* SrSn (Pnma): ML-r2SCAN reflectivity at 633 nm 45.7 %
* CeZrPt (P4/nmm): ML-r2SCAN reflectivity at 633 nm 53.7 %
* LaSc4SnHg3RuPt2 (P21/m): ML-r2SCAN reflectivity at 633 nm 52.5 %
* LaRu2Ga (Pnma): ML-r2SCAN reflectivity at 633 nm 58.3 %
* Ni3CoO (R3m): ML-r2SCAN reflectivity at 633 nm 58.7 %
* CaZr5V4 (P4/mmm): ML-r2SCAN reflectivity at 633 nm 52.0 %
* La3MgAg2 (P4/mmm): ML-r2SCAN reflectivity at 633 nm 57.2 %
* Sc3RhN (Pm-3m): ML-r2SCAN reflectivity at 633 nm 38.3 %
* Mg2Pd5Pt5 (C2/m): ML-r2SCAN reflectivity at 633 nm 69.5 %
* LiGa2Ta (P4/mmm): ML-r2SCAN reflectivity at 633 nm 50.0 %
* Sc2Au3Rh4 (C2/m): ML-r2SCAN reflectivity at 633 nm 59.4 %
* LaNi2CuGa4 (R-3m): ML-r2SCAN reflectivity at 633 nm 48.9 %